Machine-learning estimates, not calculations

{"compound": "monoclinic Ga2O3", "system": "C substituting for Ga next to Te on the O site", "method": "ML-estimated HSE06", "binding energy of the neutral pair [eV]": 1.47}